Learned estimates of DFT results for known or invented materials.

At the ML-r2SCAN level, a (010)-oriented surface of KNaLiCoH₆ (P2₁/c, No. 14) shows a surface formation energy of 0.37 J m⁻².

At the ML-r2SCAN level, a Co₂B/GaN(000-1) Schottky junction shows an interface energy per unit area of 2.44 J m⁻².

At the ML-r2SCAN level, Ni27ZnSn26 (Pm-3m) shows a shear modulus of elasticity of 26.2 GPa.

According to ML-r2SCAN, lanthanum pentaphosphide (P2₁/m, No. 11) has an optical dielectric constant of 11.1.